# A fitted model's guesses for real and hypothetical materials (not simulated directly)

Calculations on amorphous Al$_{29}$H$_{20}$O$_{51}$ (mass density 2.373 g cm⁻³) with ML-r²SCAN+rVV10 (remark: a learned potential made the glass) yield an elastic modulus (E) of 171 GPa.
With ML-r²SCAN+rVV10, we obtain for amorphous H$_{0.56}$Si$_{0.44}$ (mass density 1.896 g cm⁻³) (remark: a learned potential made the glass) an elastic modulus (E) of 55 GPa.
Calculations on amorphous Zr$_{0.62}$Ta$_{0.3}$Ba$_{0.08}$O$_{2.07}$ with ML-r²SCAN+rVV10 (remark: a learned potential made the glass) yield an elastic modulus (E) of 112 GPa.
Calculations on amorphous In$_{0.87}$Sn$_{0.06}$Zn$_{0.04}$Ga$_{0.03}$O$_{1.51}$ with ML-r²SCAN+rVV10 (remark: a learned potential made the glass) yield an elastic modulus (E) of 110 GPa.
With ML-r²SCAN+rVV10, we obtain for amorphous B$_7$C$_{93}$ (mass density 3.090 g cm⁻³) (remark: a learned potential made the glass) an elastic modulus (E) of 686 GPa.
With ML-r²SCAN+rVV10, we obtain for amorphous Ta$_{0.85}$Ba$_{0.09}$Hf$_{0.06}$O$_{2.335}$ (remark: a learned potential made the glass) an elastic modulus (E) of 87 GPa.
Calculations on amorphous Co$_{69}$Fe$_{11}$Ge$_9$Ta$_{11}$ with ML-r²SCAN (remark: a learned potential made the glass; the modulus is about 15% above a fully relaxed glass's) yield an elastic modulus (E) of 157 GPa.
Calculations on amorphous Co$_{91}$Ni$_4$Zr$_5$ with ML-r²SCAN (remark: a learned potential made the glass; the modulus is about 15% above a fully relaxed glass's) yield an elastic modulus (E) of 154 GPa.
Calculations on amorphous As55Zn12B33 with ML-r²SCAN+rVV10 (remark: a learned potential made the glass) yield an elastic modulus (E) of 71 GPa.
With ML-r²SCAN+rVV10, we obtain for amorphous Zr$_{0.56}$Al$_{0.24}$B$_{0.14}$Y$_{0.06}$O$_{1.78}$ (remark: a learned potential made the glass) an elastic modulus (E) of 131 GPa.
With ML-r²SCAN+rVV10, we obtain for amorphous As$_{22}$Se$_{36}$Si$_{42}$ (remark: a learned potential made the glass) an elastic modulus (E) of 32 GPa.
With ML-r²SCAN+rVV10, we obtain for 75.1WO$_3$-10.5B$_2$O$_3$-14.4SiO$_2$ glass (mol%) (remark: a learned potential made the glass) an elastic modulus (E) of 38 GPa.
With ML-r²SCAN, we obtain for amorphous Co29Fe51B12P8 (remark: a learned potential made the glass; the modulus is about 15% above a fully relaxed glass's) an elastic modulus (E) of 162 GPa.
With ML-r²SCAN+rVV10, we obtain for amorphous B$_{0.49}$Ga$_{0.37}$Sn$_{0.14}$O$_{1.57}$ (remark: a learned potential made the glass) an elastic modulus (E) of 78 GPa.
Calculations on amorphous Ca$_{0.53}$Pb$_{0.47}$O with ML-r²SCAN+rVV10 (remark: a learned potential made the glass) yield an elastic modulus (E) of 44 GPa.
Calculations on amorphous Te88Si12 oxide with ML-r²SCAN+rVV10 (remark: a learned potential made the glass) yield an elastic modulus (E) of 47 GPa.
With ML-r²SCAN+rVV10, we obtain for amorphous B$_{26}$N$_{12}$Ni$_9$Si$_{53}$ (mass density 2.369 g cm⁻³) (remark: a learned potential made the glass) an elastic modulus (E) of 140 GPa.
With ML-r²SCAN+rVV10, we obtain for amorphous Cr74Si26 oxide (remark: a learned potential made the glass) an elastic modulus (E) of 46 GPa.
Calculations on amorphous Zr$_{0.53}$Hf$_{0.47}$O$_x$N$_y$ (N/(N+O) = 0.5) with ML-r²SCAN+rVV10 (remark: a learned potential made the glass) yield an elastic modulus (E) of 157 GPa.
With ML-r²SCAN+rVV10, we obtain for amorphous Si63La24Mg13 oxynitride with 34% N (remark: a learned potential made the glass) an elastic modulus (E) of 109 GPa.
With ML-r²SCAN+rVV10, we obtain for amorphous Hf$_{0.57}$Lu$_{0.21}$Zr$_{0.17}$Si$_{0.05}$O$_x$N$_y$ (N/(N+O) = 0.37) (remark: a learned potential made the glass) an elastic modulus (E) of 147 GPa.
Calculations on amorphous Te$_{0.68}$Si$_{0.32}$O$_2$ with ML-r²SCAN+rVV10 (remark: a learned potential made the glass) yield an elastic modulus (E) of 50 GPa.
Calculations on amorphous B55La31Ti14 oxide with ML-r²SCAN+rVV10 (remark: a learned potential made the glass) yield an elastic modulus (E) of 69 GPa.
With ML-r²SCAN+rVV10, we obtain for amorphous Te$_{0.69}$Si$_{0.25}$Ta$_{0.06}$O$_{2.03}$ (remark: a learned potential made the glass) an elastic modulus (E) of 52 GPa.
Calculations on amorphous B$_{0.5}$Mg$_{0.3}$In$_{0.2}$O$_{1.35}$ with ML-r²SCAN+rVV10 (remark: a learned potential made the glass) yield an elastic modulus (E) of 85 GPa.
Calculations on amorphous Zn$_{0.56}$Si$_{0.23}$Hf$_{0.21}$O$_{1.44}$ with ML-r²SCAN+rVV10 (remark: a learned potential made the glass) yield an elastic modulus (E) of 97 GPa.
With ML-r²SCAN+rVV10, we obtain for amorphous Al59Ga25Ta16 oxide (remark: a learned potential made the glass) an elastic modulus (E) of 133 GPa.
With ML-r²SCAN+rVV10, we obtain for amorphous Sb25As9S66 (remark: a learned potential made the glass) an elastic modulus (E) of 18 GPa.
With ML-r²SCAN+rVV10, we obtain for 68.4SiO$_2$-24.3B$_2$O$_3$-7.2La$_2$O$_3$ glass (mol%) (remark: a learned potential made the glass) an elastic modulus (E) of 49 GPa.
With ML-r²SCAN, we obtain for amorphous Fe32Co23Hf24Zr21 (remark: a learned potential made the glass; the modulus is about 15% above a fully relaxed glass's) an elastic modulus (E) of 100 GPa.
With ML-r²SCAN+rVV10, we obtain for amorphous Zr47Ge40Hf13 oxide (remark: a learned potential made the glass) an elastic modulus (E) of 107 GPa.
With ML-r²SCAN, we obtain for amorphous Mo$_{0.4}$Si$_{0.6}$ (remark: a learned potential made the glass; the modulus is about 15% above a fully relaxed glass's) an elastic modulus (E) of 185 GPa.